Learned estimates of DFT results for real and hypothetical materials (not calculations)

[ML-r2SCAN+rVV10] amorphous Se-Sb-In (45 at.% Sb and 4 at.% In, balance Se) (remark: a learned potential made the glass): Young's modulus = 22.4 GPa
[ML-r2SCAN+rVV10] amorphous Se-Ge-Te-Sb (20 at.% Ge, 18 at.% Te and 17 at.% Sb, balance Se) (remark: a learned potential made the glass): Young's modulus = 18.5 GPa
[ML-r2SCAN+rVV10] amorphous zinc tin gallium indium oxide (Sn/(Zn+Sn+Ga+In) = 0.27, Ga/(Zn+Sn+Ga+In) = 0.13, In/(Zn+Sn+Ga+In) = 0.09) (remark: a learned potential made the glass): Young's modulus = 110 GPa
[ML-r²SCAN] amorphous Co69P21Sc10 (remark: a learned potential made the glass; the modulus is about 15% above a fully relaxed glass's): Young's modulus = 155 GPa